Values estimated by a neural network for known or invented materials (not first-principles results):

When a-Hf–Al–Sr–O (22.9 at.% Hf, 11.1 at.% Al, 1.8 at.% Sr and 64.2 at.% O) is calculated with ML-r2SCAN with HSE06's shift (remark: a learned potential made the glass; this method failed a lab check), the predicted Tauc-plot optical bandgap is 5.63 eV.
We ran ML-r2SCAN with HSE06's shift on a-Sn–W–Al–Si–O (23.2 at.% Sn, 3.6 at.% W, 3.3 at.% Al, 2.6 at.% Si and 67.3 at.% O) (remark: a learned potential made the glass; this method failed a lab check) and found that its predicted Tauc-plot optical bandgap is 3.18 eV.